Calculated results with some random noise added

{"formula": "aluminium oxide", "sg": "#12", "case": "V_Al-mediated La_Al diffusion, θ-phase, charge state -3", "xc": "approximate HSE", "remark": "The r2SCAN search in the smaller supercell gave a path whose top lies 0.3 eV above this path's highest saddle in that same cell", "migration barrier (along [0 1 0]) [eV]": 2.05}
{"formula": "BeO", "sg": "P63mc", "case": "Li migration by the vacancy mechanism, wurtzite, on Be's site, paired with a vacancy of Be, charge -3", "xc": "approximate HSE", "remark": "The guest and the vacancy have formal charges of one sign, so they may repel, and be kept together only by the definition", "migration barrier (within the (0 0 1) plane) [eV]": 1.83}
{"formula": "titanium(IV) oxide", "sg": "#141", "case": "diffusion of interstitial Li, anatase, charge state +1", "xc": "approximate r²SCAN", "migration barrier (in all three dimensions) [eV]": 0.57}
{"formula": "lanthanum(III) oxide", "sg": "#164", "case": "diffusion of interstitial Ca, hexagonal, charge state +2", "xc": "approximate HSE", "migration barrier (within the (0 0 1) plane) [eV]": 1.01}
{"formula": "cadmium(II) telluride", "sg": "#216", "case": "diffusion of interstitial W, zinc-blende, charge state +1, unpaired electrons: 3", "xc": "approximate r²SCAN", "remark": "The search reached its limit of time before it had tried every likely hop, so a lower path is likelier than usual; If the spin changes on the way, to 5 unpaired electrons, the barrier in r2SCAN could be as low as 0.75 eV", "migration barrier (in all three dimensions) [eV]": 1.49}